Estimated by a model fitted to DFT

When the (N_i–C_O) defect complex in α-SnO (space group P4/nmm, No. 129) is calculated with ML-HSE06 (remark: shallow levels aren't counted), the E(+1/+3) - E_VBM is 0.57 eV. We ran surrogate HSE06 on the (V_N–In_Ga) defect complex in wurtzite GaN (remark: shallow levels aren't counted) and found that its E(+2/+3) - E_VBM is 0.16 eV.